Machine-learning estimates, not calculations

Within estimated r2SCAN+rVV10, antiperovskite Ti3InN (100) with a hexagonal V2AlC (0001) overlayer is found to have an ideal work of separation (W_sep) of 4.26 J/m^2. Hf(0001) on BaO-ended BaSnO3(001) (cubic perovskite structure) was studied in estimated r2SCAN+rVV10 (remark: this method failed a lab check: a work of adhesion's change between two substrates), where its separation work equals 1.38 J/m^2. rhombohedral PdCoO2 (0001) with a cubic Fe (110) overlayer was studied in estimated r2SCAN+rVV10, where its ideal work of separation (W_sep) equals 5.08 J/m^2. cubic TiRu (110) with a fluorite-type PtIn2 (110) overlayer was studied in estimated r2SCAN+rVV10, where its ideal work of separation (W_sep) equals 3.75 J/m^2. a Ta (110)/W5Si3 (101) stack was studied in estimated r2SCAN+rVV10 (remark: this method has passed no lab check, and failed one on pairs that react), where its separation work equals 4.75 J/m^2. Within estimated r2SCAN+rVV10, a Ga (010)/Mo5Si3 (101) stack (remark: this method has passed no lab check, and failed one on pairs that react) is found to have a separation work of 2.98 J/m^2. Within estimated r2SCAN+rVV10, C40 NbGe2 (0001) with a trigonal PtSe2 (0001) overlayer is found to have an ideal work of separation (W_sep) of 1.05 J/m^2. Within estimated r2SCAN+rVV10, P4/mmm NbIr(100) on I4/mmm Hf3Te2(001) is found to have an ideal work of separation (W_sep) of 2.06 J/m^2. Within estimated r2SCAN+rVV10, Nb(110) on PbF2(111) (fluorite structure) (remark: this method failed a lab check: a work of adhesion's change between two substrates) is found to have a separation work of 1.47 J/m^2. Fm-3m Pd(110) on Fm-3m NiSi2(111) was studied in estimated r2SCAN+rVV10, where its ideal work of separation (W_sep) equals 4.17 J/m^2. monoclinic Bi2O3 (010) with an orthorhombic BiF3 (010) overlayer was studied in estimated r2SCAN+rVV10, where its ideal work of separation (W_sep) equals 0.38 J/m^2. a Ni (111)/LaGaO3 (100) stack was studied in estimated r2SCAN+rVV10 (remark: this method failed a lab check: a work of adhesion's change between two substrates), where its separation work equals 1.68 J/m^2. Within estimated r2SCAN+rVV10, I-42d MgGeP2(001) on I4/mmm K2MgH4(001) is found to have an ideal work of separation (W_sep) of 1.12 J/m^2. Fm-3m Ag(100) on P63/mmc LaSeF(10-14) was studied in estimated r2SCAN+rVV10 (remark: this method failed a lab check: work of separation), where its ideal work of separation (W_sep) equals 0.86 J/m^2. trigonal CaI2 (0001) with a trigonal La2O2S (01-11) overlayer was studied in estimated r2SCAN+rVV10, where its ideal work of separation (W_sep) equals 0.24 J/m^2. CsCl-type NdCd (100) with a cubic SrPd2 (100) overlayer was studied in estimated r2SCAN+rVV10, where its ideal work of separation (W_sep) equals 3.12 J/m^2. Within estimated r2SCAN+rVV10, cubic CeO2 (111) with a trirutile MgSb2O6 (001) overlayer is found to have an ideal work of separation (W_sep) of 1.62 J/m^2. tetragonal ThOS (001) with a hexagonal CaP (10-10) overlayer was studied in estimated r2SCAN+rVV10, where its ideal work of separation (W_sep) equals 0.88 J/m^2. Within estimated r2SCAN+rVV10, β-CdUO4 (010) with a tetragonal Nb4N5 (001) overlayer (remark: this method failed a lab check: work of separation) is found to have an ideal work of separation (W_sep) of 1.93 J/m^2. Within estimated r2SCAN+rVV10, hexagonal Zr5Si3 (0001) with a trigonal ZrTe2 (0001) overlayer is found to have an ideal work of separation (W_sep) of 1.7 J/m^2. hexagonal LaCu2 (10-11) with a hexagonal AlB2 (10-11) overlayer was studied in estimated r2SCAN+rVV10, where its ideal work of separation (W_sep) equals 2.37 J/m^2. Within estimated r2SCAN+rVV10, fcc Pt (110) with an ε-Cu15Si4 (110) overlayer is found to have an ideal work of separation (W_sep) of 4.48 J/m^2. Within estimated r2SCAN+rVV10, Fm-3m Rh(111) on P4132 Mo3Al2C(100) is found to have an ideal work of separation (W_sep) of 4.87 J/m^2. orthorhombic Pb2OClF (010) with a fcc Cu (100) overlayer was studied in estimated r2SCAN+rVV10 (remark: this method failed a lab check: work of separation), where its ideal work of separation (W_sep) equals 0.62 J/m^2.